a-Si0.71Al0.24Sc0.05O0.99N0.58 by ML-HSE06 (remark: a learned potential made the glass) → estimated electronic gap counting tail states 4.29 eV
a-Ge3As26Sb17Te54 (at.%) by ML-r²SCAN+D3 (remark: a learned potential made the glass) → estimated band gap excluding tail states 0.98 eV